Estimated by a model fitted to DFT

| Formula | Method | Ideal work of separation [J m-2] |
|---|---|---|
| Gd₂BiO₂ (103) on a Th (100) substrate | estimated r2SCAN+rVV10 | 2.1 |